MgCoP (space group P63/mmc)
functional: ML-r2SCAN
resistivity at 300 K: 31.2 μΩ cm

YCuGe (space group P6₃/mmc)
functional: ML-r2SCAN
resistivity at 300 K: 39.2 μΩ cm

TcAl3 (space group I4/mmm)
functional: ML-PBEsol
resistivity at 300 K: 31.5 μΩ cm

Co₃Bi (space group Cmcm)
functional: ML-r2SCAN
resistivity at 300 K: 29.8 μΩ cm

Y₄Rh₇Ge₆ (space group Im3̄m)
functional: ML-r2SCAN
resistivity at 300 K: 45.1 μΩ cm

Ca3Ni2 (space group Pm-3)
functional: ML-r2SCAN
resistivity at 300 K: 29.2 μΩ cm

Hf₁₅V₁₄Ni₉Sn₂ (space group C2/m)
functional: ML-PBEsol
resistivity at 300 K: 197 μΩ cm

Ta3C2 (space group R-3m)
functional: ML-PBEsol with spin–orbit coupling
resistivity at 300 K: 13.0 μΩ cm

BaCdAg (space group C2/m)
functional: ML-r2SCAN
resistivity at 300 K: 42.7 μΩ cm

GaPd₃Bi₈ (space group P2/m)
functional: ML-r2SCAN
resistivity at 300 K: 33.3 μΩ cm

Ta4Ti22Si3As3N22 (space group I4/mcm)
functional: ML-r2SCAN
resistivity at 300 K: 61 μΩ cm

Li5MgAl2 (space group R-3m)
functional: ML-PBEsol
resistivity at 300 K: 10.1 μΩ cm

Sr3Zr5Al15In3Co6 (space group Cm)
functional: ML-PBEsol
resistivity at 300 K: 71 μΩ cm

ScCuZn (space group Cmcm)
functional: ML-PBEsol
resistivity at 300 K: 23.3 μΩ cm

Ti₁₃Ge₁₃Bi₃Sb₁₀ (space group R3m)
functional: ML-PBEsol with spin–orbit coupling
resistivity at 300 K: 49 μΩ cm

WCa₂ (space group I4₁/amd)
functional: ML-r2SCAN
resistivity at 300 K: 43.9 μΩ cm